These calculated values have been blurred a little, so none is exact.

System: the V_{Zn}-H_{i} complex in IGZO (InGaZnO4) (P2/m, monoclinic, ordered alloy phase) (remark: the host may rearrange around v_Zn–H_i(+2); a lower state of v_Zn–H_i(+2) may be missing; the host may rearrange around v_Zn(+1); a lower state of v_Zn(+1) may be missing); functional: approximate HSE06; binding energy of the complex (V_{Zn}^1+ + H_{i}^1+ → (V_{Zn}–H_{i})^2+, isolated defects minus complex): 0.45 eV.
The binding energy of the complex (Si_{Hf}^1+ + Ti_{Hf}^1+ → (Si_{Hf}–Ti_{Hf})^2+, isolated defects minus complex) obtained with approximate PBE0 for the Si_{Hf}-Ti_{Hf} complex in monoclinic hafnium oxide (remark: the host may rearrange around Si_Hf–Ti_Hf(+2)) is about 0.09 eV.
The short answer is that the approximate HSE06 binding energy of the complex (N_{C}^1+ + Ti_{Si}^1- → (N_{C}–Ti_{Si})^0, isolated defects minus complex) for the N_{C}-Ti_{Si} complex in 4H-silicon carbide is about 1.3 eV.
Density functional theory with approximate HSE06 puts the binding energy of the complex (Fermi level at the valence band maximum, isolated defects minus complex) for the Ga_{Al}-Ga_{Al} complex in α-alumina (R-3c, rhombohedral) at -0.6 eV.
Approximate HSE06 binding energy of the complex (Fermi level in the middle of the gap, isolated defects minus complex) for the C_{O}-Ca_{Zr} complex in baddeleyite (zirconia): about 2.66 eV.
For the Lu_{Hf}-Zr_{Hf} complex in baddeleyite-type hafnium oxide, the approximate HSE06 binding energy of the complex (Fermi level in the middle of the gap, isolated defects minus complex) is 0.24 eV.
The binding energy of the complex (Fermi level at the host's own trapped hole's level, isolated defects minus complex) for the In_{Ga}-V_{O} complex in monoclinic gallium oxide, according to approximate HSE06, is about 0.19 eV.
Here the binding energy of the complex (Li_{Ga}^1- + P_{N}^0 → (Li_{Ga}–P_{N})^1-, isolated defects minus complex) for Li on Ga's site next to P on N's site in wurtzite GaN (P63mc) (remark: Li_Ga–P_N can rearrange into a lower defect) is given by approximate HSE06 as about 1.00 eV.
Approximate HSE06 | the F_{O}-N_{O} complex in rhombohedral lanthanum aluminate (R-3c, rhombohedral) (remark: the host may rearrange around F_O–N_O(+3); the host may rearrange around N_O(+2)) | binding energy of the complex (F_{O}^1+ + N_{O}^2+ → (F_{O}–N_{O})^3+, isolated defects minus complex) | about 0.0 eV
Next is the Ge_{Al}-V_{N} complex in wurtzite aluminum nitride (P63mc, hexagonal), where approximate PBE0 puts the binding energy of the complex (Ge_{Al}^1- + V_{N}^1- → (Ge_{Al}–V_{N})^2-, isolated defects minus complex) at about 2.39 eV.
The approximate HSE06 value of the binding energy of the complex (Si_{As}^1- + H_{i}^1+ → (Si_{As}–H_{i})^0, isolated defects minus complex) for the Si_{As}-H_{i} complex in cubic boron arsenide is about 1.6 eV.
Method: approximate HSE06; property: binding energy of the complex (Fermi level at the conduction band minimum, isolated defects minus complex); structure: Hf on Si's site next to interstitial Cu in alpha-quartz SiO2 (P3221) (remark: the host may rearrange around Hf_Si–Cu_i(-1); the host may rearrange around Cu_i(-1)); value: 0.81 eV.
What does approximate HSE06 give for the binding energy of the complex (Fermi level at the conduction band minimum, isolated defects minus complex) of the Be_{Ga}-V_{Ga} complex in wurtzite gallium nitride (remark: Be_Ga–v_Ga(-4) may not be converged; Be_Ga–v_Ga can rearrange into a lower defect)? about -1.51 eV.
Within the approximate r²SCAN approximation, the binding energy of the complex (Ca_{Al}^1+ + Y_{Al}^0 → (Ca_{Al}–Y_{Al})^1+, isolated defects minus complex) for the Ca_{Al}-Y_{Al} complex in wurtzite aluminum nitride (P63mc, hexagonal) takes the value about -0.1 eV.
Density functional theory with approximate r²SCAN puts the binding energy of the complex (Mg_{Al}^1- + H_{i}^1- → (Mg_{Al}–H_{i})^2-, isolated defects minus complex) for the Mg_{Al}-H_{i} complex in sapphire (alumina) at -0.42 eV.
Entry for the Ca_{Al}-Cl_{O} complex in alpha-alumina (R-3c, rhombohedral): approximate r²SCAN binding energy of the complex (Ca_{Al}^0 + Cl_{O}^1+ → (Ca_{Al}–Cl_{O})^1+, isolated defects minus complex) = 0.80 eV.
Property: binding energy of the complex (La_{Zr}^0 + Ti_{Zr}^1+ → (La_{Zr}–Ti_{Zr})^1+, isolated defects minus complex); system: the La_{Zr}-Ti_{Zr} complex in baddeleyite (zirconia) (remark: the host may rearrange around La_Zr–Ti_Zr(+1)); approximate PBE0 value: 0.6 eV.
